Machine-learning estimates, not calculations

ML-predicted r2SCAN+rVV10 run on niobium(110)/scheelite-type calcium tungstate (001) interface (remark: this method failed a lab check: a work of adhesion's change between two substrates) finished: interfacial work of separation = 1.61 J/m²
ML-predicted r2SCAN+rVV10 run on rhombohedral RbTmS2(10-14)/orthorhombic barium metaplumbate (121) finished: interfacial work of separation = 0.89 J/m²
ML-predicted r2SCAN+rVV10 run on orthorhombic barium bromide (001)/cubic rubidium selenide (111) finished: interfacial work of separation = 0.35 J/m²
ML-predicted r2SCAN+rVV10 run on tetragonal Nb3Si2(111)/monoclinic molybdenum dioxide (010) finished: interfacial work of separation = 2.65 J/m²